# A fitted model's guesses for materials that may not exist (not calculations)

Task: estimate the ML-HSE06 result for In2RhNd (space group Cmcm) (remark: 4f levels left out).
Answer: predicted band gap 0.00 eV